Estimates, from a fitted model

Columns: ML-estimated formation enthalpy [eV/atom]; ML-estimated bulk modulus [GPa]; ML-estimated volume per atom [Å³ per atom]; ML-estimated Debye temperature Θ_D [K]; ML-estimated highest zone-center phonon frequency [THz]
RuClO | -0.93, 43.8, 16.2, 267, 19.5
Nd0.2Ce0.8CoO2.982 | -2.69, 166, 11.8, 425, 18.8
Mg2SiNi (Fm-3m) | -0.34, 83, 15.8, 498, 10.6
BaAl₂CuSi₂ | -0.38, 71, 21, 389, 11.9
TcY3O8 (P213) | -3.10, 138, 12.6, 466, 24.8
ScTiCuI3O12 | -1.40, 62, 13.6, 343, 25.9
Sb6S25Si5 | -0.49, 16.6, 25, 215, 17.1
Cs₄Be₂PI₃Cl₈ | -1.60, 10.8, 35, 126, 19.2
RbAlH₄ | -0.29, 10.1, 17.6, 235, 55.3
LiGd6BrO12 | -3.14, 127, 14.3, 363, 20.0
Fe2Pb2Se5 | -0.41, 33.0, 24, 160, 7.39
CsAgS | -0.83, 17.4, 32, 131, 8.21
Sm₀.₈Ce₀.₂N | -1.74, 149, 15.9, 393, 15.5
LiP3 | -0.35, 31.6, 19.7, 382, 16.5
Sn3N2 | 0.06, 58, 18.0, 257, 14.7
(AsH4)2RuF6 | -1.12, 16.7, 10.6, 249, 64.1
Nb₂.₆₅Ge₁.₃₅ | -0.47, 184, 16.8, 425, 9.08
Mn₀.₉₈Hg₀.₀₂Bi | -0.09, 34.3, 24, 160, 5.01
Ti₂Sb | -0.58, 108, 18.5, 265, 8.84
AgPBr₄ | -0.47, 14.4, 29, 122, 12.3
Ga₅Ge₃ | -0.03, 64, 19.8, 275, 7.18
FeICl | -0.77, 20.3, 28, 159, 9.01
Ga2Ni | -0.34, 117, 14.8, 341, 6.75
Cd₃Pt | -0.28, 98, 18.8, 195, 4.77